# Predictions of a model fitted to DFT for real and hypothetical materials (not simulated directly)

| Crystal | Symmetry | Case | Functional | Remark | Result |
|---|---|---|---|---|---|
| (20-1) Sn2MoSi2 surface | #12 | - | ML-DFT (r2SCAN) | - | E_vac − E_F 4.39 eV |
| (010) PrB2O4Cl surface | #2 | from the bulk band edges | ML-DFT (r2SCAN) | 4f levels left out | E_vac − E_VBM 7.96 eV |
| Ca4LuO(BO3)3 | P-42m | - | ML-DFT (r2SCAN) | - | CBM effective mass 0.59 m_e |
| ZnWO4 | P2/c | Nb on W's site | ML-DD-RSH-CAM | further charges may be stable | charge-state transition level (0/-) referenced to the VBM 1.71 eV |